Surrogate-model predictions (not calculations):

compound & symmetry & method & remark & maximum zone-center phonon frequency (no LO-TO splitting) [cm⁻¹] \\
\hline
C$_{12}$H$_{11}$NO$_4$ & P$\bar{1}$ & ML-r2SCANh & without LO-TO splitting & 3234 \\